Machine-learning estimates, not calculations

AuZn(110) on top of FeRh(111) by ML-predicted r2SCAN+rVV10 -> work of separation 2.8 J/m²
LaRu₂(111) on top of Li₃Sb(111) by ML-predicted r2SCAN+rVV10 (remark: this method failed a lab check: work of separation) -> work of separation 1.6 J/m²
P4/mmm CuAu(001) on I-43d Y2C3(100) by ML-predicted r2SCAN+rVV10 -> work of separation 2.6 J/m²
TiIr₃(110) on top of monoclinic MoO₂(010) by ML-predicted r2SCAN+rVV10 -> work of separation 2.3 J/m²
V₃Si(110) on top of Cu₃TaS₄(110) by ML-predicted r2SCAN+rVV10 (remark: this method failed a lab check: work of separation) -> work of separation 2.7 J/m²
KHoS₂(101̄4) on top of Pb₂ZrTiO₆(110) [perovskite (100)] by ML-predicted r2SCAN+rVV10 -> work of separation 1.5 J/m²
CsF(110) on top of AlN(101̄0) by ML-predicted r2SCAN+rVV10 -> work of separation 1.1 J/m²
P4/nmm Ba2OTe(001) on I4/mmm SnF4(001) by ML-predicted r2SCAN+rVV10 -> work of separation 0.3 J/m²
Rh(001) on WO3(010) (monoclinic tungsten trioxide structure) by ML-predicted r2SCAN+rVV10 (remark: this method failed a lab check: a work of adhesion's change between two substrates) -> work of separation 0.9 J/m²
I4/m Hf5Te4(110) on Im-3m Ra(110) by ML-predicted r2SCAN+rVV10 -> work of separation 0.8 J/m²
Sn(101) on top of Sr(101̄0) by ML-predicted r2SCAN+rVV10 -> work of separation 1.7 J/m²
Tc(0001) on top of Nb₃B₄(001) by ML-predicted r2SCAN+rVV10 -> work of separation 4.9 J/m²
MgPd(110) on top of Ni₃P(101) by ML-predicted r2SCAN+rVV10 -> work of separation 2.7 J/m²
In(101) on top of CaNb₂O₆(010) by ML-predicted r2SCAN+rVV10 (remark: this method failed a lab check: work of separation) -> work of separation 0.5 J/m²
Pnma MoO3(100) on R3c BiFeO3(11-20) by ML-predicted r2SCAN+rVV10 -> work of separation 0.8 J/m²
Nb(100) on top of MoP(101̄1) by ML-predicted r2SCAN+rVV10 -> work of separation 4.3 J/m²
TbMg(110) on top of Lu₂WO₆(101) by ML-predicted r2SCAN+rVV10 (remark: this method failed a lab check: work of separation) -> work of separation 2.4 J/m²
Fm-3m LaN(100) on Pnma BaCO3(101) by ML-predicted r2SCAN+rVV10 -> work of separation 0.7 J/m²
HfIr₃(111) on top of SrSn₂As₂(0001) by ML-predicted r2SCAN+rVV10 -> work of separation 2.1 J/m²
ScNi₂(111) on top of CuS₂(100) by ML-predicted r2SCAN+rVV10 -> work of separation 4.7 J/m²
MnAl(001) on top of Cu₃NbS₄(100) by ML-predicted r2SCAN+rVV10 (remark: this method failed a lab check: work of separation) -> work of separation 1.6 J/m²
Sn(100)–V₂C(111) (ζ-Fe2N structure) interface by ML-predicted r2SCAN+rVV10 (remark: this method has passed no lab check, and failed one on pairs that react) -> work of separation 2.5 J/m²
FeNi₃(110) on top of V₂C(010) by ML-predicted r2SCAN+rVV10 -> work of separation 4.6 J/m²
Au(110) on top of TiAlN₂(001) [rock salt (100)] by ML-predicted r2SCAN+rVV10 -> work of separation 2.1 J/m²